Output of a DFT surrogate for real and hypothetical materials (not first-principles results)

La2CrSbO7 in Imma, orthorhombic, point defect Sb_La by ML-DFT-HSE06 (remark: further charges may be stable) => acceptor ionization energy (0/−) 2.7 eV
InNbMoO7 (indium niobium molybdenum oxide) in P21/m, monoclinic, point defect H_i by ML-r2SCAN with HSE06 band edges (remark: further charges may be stable) => acceptor ionization energy (0/−) 3.8 eV
ZnAl2Te4 in I-4, Al vacancy by ML-r2SCAN+rVV10 with HSE06 band edges (remark: further charges may be stable) => acceptor ionization energy (0/−) 0.7 eV
Ga2Ge2O7 in P21/c, monoclinic, point defect Mg_Ga by ML-DFT-HSE06 (remark: further charges may be stable) => acceptor ionization energy (0/−) 1.1 eV